cubic AlZnLaCa in F-43m by ML-r2SCAN meta-GGA => permittivity at 633 nm (ε1) 0.8
cubic GaAg in P2$_{1}$3 by ML-r2SCAN meta-GGA => permittivity at 633 nm (ε1) -26.7
tetragonal RhBaSi in P4/nmm by ML-r2SCAN+rVV10 => permittivity at 633 nm (ε1) 0.2
tetragonal Bi$_{2}$YSr in P422 by ML-r2SCAN+rVV10 => permittivity at 633 nm (ε1) 5.8
tetragonal PtAg$_{5}$SrP$_{2}$ in P4/mmm by ML-r2SCAN meta-GGA => permittivity at 633 nm (ε1) 2.5
hexagonal MnRh$_{3}$Sc$_{4}$ in P-62m by ML-r2SCAN meta-GGA => permittivity at 633 nm (ε1) -4.1
YPdAg2 in P4nc by ML-r2SCAN meta-GGA => permittivity at 633 nm (ε1) -0.8
tetragonal AgBa in I4/mmm by ML-r2SCAN meta-GGA => permittivity at 633 nm (ε1) -2.6